formula, symmetry, theory, elastic constant C11 [GPa]
Hg3OF4, P213, ML-r2SCAN, 95
Y4Ni2Mo5P2O24, P21, ML-r2SCAN+U, 206
Pt₃V₂Ag, No. 164, ML-r2SCAN, 343
La₂Al₁₂ZnNi, No. 121, ML-r2SCAN, 130
Y₂Pt₂Ru, No. 127, ML-r2SCAN, 194
SrSc₃As₂, No. 8, ML-r2SCAN+rVV10, 110
La2Ir5Cu5, Pmmm, ML-r2SCAN, 275
K₃V₃Se₂S₄O₂₄, No. 148, ML-r2SCAN+U, 89